ML estimates for possibly hypothetical materials (not simulated directly):

[ML-r2SCAN+rVV10] Cs2PbF6 in Fm-3m (remark: without LO-TO splitting): highest optical phonon frequency at Γ = 518 1/cm
[ML-r2SCAN+rVV10] Ta2PtS7 in C2/m, (11-2) surface: E_vac − E_F = 5.66 eV
[ML-r2SCAN+U and HSE06] monoclinic Mg4Co5Te3O18 in C2/c: optical permittivity ε_opt = 3.57
[ML-r2SCAN] monoclinic BaCuAs2 in P2_1/m, (10-1) facet: E_vac − E_F = 3.30 eV
[ML-HSE06] CuAl5S8 thiospinel: predicted band gap = 2.44 eV
[ML-HSE06] Ba2Cd(BO3)2 in C2/m, (100) surface, from the bulk band edges: ionization potential = 6.09 eV
[an ML model of the study of adsorption in HSE06+D4 (starting from r2SCAN's structures)] cubic titanium(III) nitride in Fm-3m, (100) facet: adsorption energy E_ads of OH calculated using HSE06 with the D4 dispersion correction = -1.06 eV
[ML-r2SCAN] NbZnCu in Cmcm, (001) surface: E_vac − E_F = 4.45 eV